Rough figures, taken from calculations and perturbed at random

ordered Hf₀.₅Zr₀.₅O₂ (#7), Ga_Hf-Ga_Hf complex, atomically ordered alloy
functional: approximate hybrid DFT (HSE06)
remark: the host may rearrange around Ga_Hf–Ga_Hf(0)
Eb (Ga_Hf[0] + Ga_Hf[0] → (Ga_Hf-Ga_Hf)[0], energy cost of separating the pair): 2.27 eV

monoclinic HfO2 (P21/c), La on Hf's site next to interstitial Li
functional: approximate hybrid DFT (HSE06)
remark: some electrons of La_Hf–Li_i(-1) may be the host's own
Eb (La_Hf[-] + Liᵢ[0] → (La_Hf-Liᵢ)[-], energy cost of separating the pair): -0.31 eV

3C-SiC, v_C-O_C complex
functional: approximate hybrid DFT (HSE06)
Eb (O_C[2+] + v_C[0] → (O_C-v_C)[2+], energy cost of separating the pair): 1.22 eV

sapphire (Al₂O₃), v_O-Hf_Al complex
functional: approximate hybrid DFT (HSE06)
Eb (Hf_Al[-] + v_O[-] → (Hf_Al-v_O)[2-], energy cost of separating the pair): 3.69 eV

AlN (P63mc), Ga migration by the interstitial mechanism, wurtzite, charge +3
functional: approximate hybrid DFT (HSE06)
migration barrier in the (0 0 1) plane: 1.45 eV

monoclinic ZrO₂, N_O-Ga_Zr complex
functional: approximate hybrid DFT (HSE06)
Eb (neutral pair from neutral constituents, energy cost of separating the pair): 1.89 eV

diamond cubic Si (Fd-3m), Ge on Si's site next to interstitial Ni
functional: approximate hybrid DFT (HSE06)
remark: Ge_Si–Ni_i(+1) is lower with its parts further apart
Eb (Ge_Si[0] + Niᵢ[0] + h⁺ → (Ge_Si-Niᵢ)[+], energy cost of separating the pair): 0.08 eV

zinc-blende ZnTe, v_Te-P_Te complex
functional: approximate hybrid DFT (HSE06)
remark: the host may rearrange around P_Te–v_Te(-1); P_Te–v_Te can rearrange into a lower defect
transition level (-/+) above Ev: 1.86 eV

β-Ga₂O₃ (#12), Mg_Ga-In_Ga complex
functional: approximate hybrid DFT (HSE06)
Eb (In_Ga[0] + Mg_Ga[-] → (In_Ga-Mg_Ga)[-], energy cost of separating the pair): -0.32 eV

HfSiO4 (I41/amd), La on Hf's site next to Si on Hf's site
functional: approximate hybrid DFT (HSE06)
Eb (La_Hf[-] + Si_Hf[+] → (La_Hf-Si_Hf)[0], energy cost of separating the pair): 0.81 eV

cubic Sc₂O₃ (#206), v_O-N_O complex
functional: approximate hybrid DFT (HSE06)
Eb (N_O[2+] + v_O[2+] → (N_O-v_O)[4+], energy cost of separating the pair): -0.6 eV

C (#227), Cᵢ-Al_C complex
functional: approximate hybrid DFT (HSE06)
remark: Al_C–C_i(+3) has rearranged away from the named sites; Al_C–C_i(+3) may not be converged
Eb (Fermi energy at the valence band edge, energy cost of separating the pair): 5.08 eV

wurtzite GaN, v_N-C_Ga complex
functional: approximate hybrid DFT (HSE06)
remark: C_Ga–v_N can rearrange into a lower defect
donor level (0/+) below Ec: 0.25 eV

zinc-blende AlAs (#216), Hᵢ-v_As complex
functional: approximate hybrid DFT (HSE06)
Eb (Fermi energy at mid-gap, energy cost of separating the pair): 1.81 eV

zinc-blende BN, diffusion of interstitial In, singly positive
functional: approximate hybrid DFT (HSE06)
energy barrier for three-dimensional migration: 6.2 eV

tetragonal SrTiO₃, v_O-Na_Sr complex
functional: approximate hybrid DFT (HSE06)
remark: sensitive to the host's soft mode; the perfect host can distort, which the reference lacks
Eb (Na_Sr[-] + v_O[2+] → (Na_Sr-v_O)[+], energy cost of separating the pair): 0.02 eV